These calculated values have been blurred a little, so none is exact

We ran approximate r2SCAN on the H interstitial carrying total charge +1 in LaAlO3 (rhombohedral) and found that its kinetic barrier to long-range diffusion (in all three dimensions) is 0.46 eV.
We ran approximate r2SCAN on interstitially diffusing Au [+1] in cubic BN and found that its kinetic barrier to long-range diffusion (in all three dimensions) is 3.42 eV.
When the Cl interstitial [+1] in AlAs (zinc-blende) is calculated with approximate HSE06, the migration enthalpy (in all three dimensions) is 1.35 eV.
We ran approximate r2SCAN on the Au_Nb-V_Nb pair in Nb (Im-3m) (bcc) and found that its diffusion barrier (in all three dimensions) is 1.13 eV.